| Crystal | Space group | System | Theory | Work function [eV] |
|---|---|---|---|---|
| yttrium indium telluride Y6InTe8 | No. 148 | (0001) facet | ML-r²SCAN+rVV10 | 3.96 |
| titanium ruthenium sulfide Ti2RuS4 | No. 12 | (001) facet | ML-DFT (r2SCAN) | 4.74 |
| VCo6Zn5 | Cmmm | (010) surface | ML-DFT (r2SCAN) | 4.67 |
| strontium vanadium copper oxide Sr9VCu2O5 | No. 55 | (100) facet | ML-DFT (r2SCAN) | 2.54 |
| protactinium copper carbide PaCuC2 | No. 129 | (102) facet | ML-DFT (r2SCAN) | 3.22 |
| La5CSe4 | C2/m | (11-1) surface | ML-DFT (r2SCAN) | 2.37 |
| intermetallic SrAu2 | No. 191 | (10-12) facet | ML-DFT (r2SCAN) | 3.16 |
| NbCuGa | P4/nmm | (111) surface | ML-DFT (r2SCAN) | 4.52 |
| intermetallic La6CoRhIn2 | No. 2 | (1-10) facet | ML-DFT (r2SCAN) | 2.85 |
| intermetallic BaFe6Sn6 | No. 191 | (10-11) facet | ML-DFT (r2SCAN) | 3.96 |
| W3Sn | Pm-3n | (110) surface | ML-DFT (PBEsol) | 4.61 |
| intermetallic Zr2Co2Ni | No. 71 | (001) facet | ML-DFT (r2SCAN) | 2.98 |